Estimated by a model fitted to DFT

Calculations on Fe substituting for Hf in the first coordination shell of C occupying one Hf site in monoclinic HfO2 with surrogate HSE06 (remark: shallow levels aren't counted) yield a location of ε(-1/-2) above the valence band edge of 3.19 eV.
With ML-predicted HSE06, we obtain for the In_Al-Mn_Al complex in alpha-Al2O3 in R-3c (remark: shallow levels aren't counted) a E(+1/0) − E_VBM of 2.2 eV.
Calculations on the V_In defect immediately neighbouring one Fe atom in place of a host Ga atom in CuAu-I ordered InGaAs2 in P-4m2 (an ordered alloy) with ML-predicted HSE06 (remark: shallow levels aren't counted) yield a -1/-2 level, VBM-referenced of 0.51 eV.
Calculations on Pd on Si's site next to interstitial Li in diamond cubic Si in Fd-3m with estimated HSE06 (remark: shallow levels aren't counted) yield an energy of the 0/-1 transition above the valence band top of 0.92 eV.
Calculations on Al substituting for Mg next to Zr on the Mg site in rock-salt MgO with estimated HSE06 (remark: shallow levels aren't counted) yield an energy of the +3/+2 transition above the valence band top of 4.35 eV.
With ML-estimated HSE06, we obtain for a nearest-neighbor pair of a vacancy on the Zr site and Fe on the Zr site in monoclinic ZrO2 (remark: shallow levels aren't counted) a (-5/-6) level measured from the valence band maximum of 4.12 eV.
Calculations on the complex formed by an interstitial K atom and an interstitial vanadium atom in alpha-quartz silica in P3$_2$21 with ML-predicted hybrid DFT (HSE06) (remark: shallow levels aren't counted) yield a (+2/+3) triple donor level above the valence band of 2.66 eV.
With ML-HSE06, we obtain for the Be_Si-Pd_Si pair in 4H-SiC in P63mc (remark: shallow levels aren't counted) a -1/-2 level relative to the VBM of 1.37 eV.
With estimated HSE06, we obtain for the As_N-W_Al complex in wurtzite AlN (remark: shallow levels aren't counted) a +2/+1 charge-state transition energy above the VBM of 2.48 eV.
Calculations on a nearest-neighbor pair of an O atom at an interstitial site and Zn substituting for Ga in wurtzite GaN with estimated HSE06 (remark: shallow levels aren't counted) yield a location of ε(+1/0) above the valence band edge of 0.27 eV.
With ML-estimated HSE06, we obtain for a complex of the Zr_B substitutional defect and N at a site normally held by B at nearest-neighbour separation in hexagonal BN (remark: shallow levels aren't counted) a transition level above valence band (-1/-2) of 5.4 eV.
With ML-estimated HSE06, we obtain for a complex of Ta in place of one Sn atom and an extra, interstitial F atom in rutile SnO2 (remark: shallow levels aren't counted) a +1/0 charge-state transition energy above the VBM of 0.63 eV.